These calculated values have been blurred a little, so none is exact.

With approximate DFT-HSE06, the interfacial segregation energy relative to bulk Si₀.₅Ge₀.₅ for the Si₀.₅Ge₀.₅/Si(110) heterojunction with Mg on an interfacial Ge or Si site (1.19×10¹⁴ per cm²) (remark: another sort of site lies lower; the alloy is an ordered stand-in) is 0.09 eV.
Q: What is the approximate DFT-r2SCAN interfacial segregation energy relative to bulk Al₀.₅Ga₀.₅As for Ge in place of Al or Ga at the interface of Al0.5Ga0.5As on GaAs(001) (0.78×10¹⁴ per cm²)? A: about 0.0 eV.
Approximate DFT-HSE06 | Na as an interstitial at the interface of Si0.5Ge0.5 on Si(110) (1.19×10¹⁴ per cm²) (remark: the alloy is an ordered stand-in) | interfacial segregation energy relative to bulk Si₀.₅Ge₀.₅ | about 0.00 eV
Q: What is the approximate DFT-r2SCAN interfacial segregation energy relative to bulk GaAs for substitutional Sc on the Ga or In site at the In₀.₂₅Ga₀.₇₅As/GaAs(001) heterointerface (0.78×10¹⁴ per cm²)? A: about -0.35 eV.
Approximate DFT-r2SCAN interfacial segregation energy relative to bulk GaAs for substitutional Mg on the Al or Ga site at the Al₀.₂₅Ga₀.₇₅As/GaAs(001) heterointerface (1.56×10¹⁴ per cm²): about 0.0 eV.
